Estimated by a model fitted to DFT

Fm-3m ZrN(100) on P6/mmm SrAg5(10-10); surrogate r2SCAN+rVV10; W_sep: 1.51 J/m2
film of WB(001) on BaCu2S2(001); surrogate r2SCAN+rVV10 (remark: this method failed a lab check: work of separation); W_sep: 1.94 J/m2